Machine-learning estimates, not calculations

Task: estimate the ML-r2SCAN result for Co in interstitial configuration [+2] in SiC [P63mc] (4H).
Answer: energy barrier for diffusion (excluding formation) 2.46 eV

Task: estimate the ML-r2SCAN result for the N interstitial in charge state +1 in BeO (wurtzite).
Answer: rate-limiting migration barrier 2.18 eV